Compound	Symmetry	Functional	Sound velocity v_T (shear mode) [km/s]
Sr2CaMgCo2Cu2	R3m, rhombohedral	ML-DFT (r2SCAN)	1.92